Y5AuTe4 (space group I4/m)
functional: ML-r2SCAN
Drude plasma energy ħΩ_p: 1.64 eV

triclinic Ga3AlTeSe3 (space group P1), Se_Te, in the growth environment that most promotes this defect
functional: ML-r2SCAN+rVV10 with HSE06 band edges
remark: further charges may be stable
defect formation energy E^f for a mid-gap Fermi level: -0.02 eV